* Al1 Fe4 Sn1 in Pmc21: ML-r²SCAN C11 215 GPa
* Cs2 I6 S1 in P21/c: ML-r2SCAN+rVV10 C11 19 GPa
* Al4 Ba1 O7 in C2/c: ML-r²SCAN C11 170 GPa
* As1 Ba1 F1 in P21/m: ML-r2SCAN+rVV10 C11 78 GPa
* Al1 Fe3 Sc4 in P4/mmm: ML-r²SCAN C11 122 GPa
* Au1 Cu1 Rh1 Zn1 in Pmmm: ML-r²SCAN C11 218 GPa
* Al3 La4 Ti1 in I4/mmm: ML-r²SCAN C11 96 GPa
* Ca10Mg14Zn21In5 in P-4m2: ML-r²SCAN C11 77 GPa
* La1 O15 Sr4 Ti5 in C2/m: ML-r2SCAN+U C11 345 GPa
* K3NaSn2O6 in C2/m: ML-r²SCAN C11 184 GPa
* Pt1 Sc1 Zn1 Zr1 in F-43m: ML-r²SCAN C11 159 GPa
* Ba3Sn4P6 in P21/m: ML-r²SCAN C11 78 GPa
* N8 Os1 Ta9 Tc3 in P-6m2: ML-r²SCAN C11 601 GPa
* Rb3SbS3 in P213: ML-r2SCAN+rVV10 C11 26 GPa
* Ti3Mn12Al16Ni8 in I4/mmm: ML-r²SCAN C11 216 GPa
* Ge1 Ir2 Pt1 in P4/mmm: ML-r²SCAN C11 476 GPa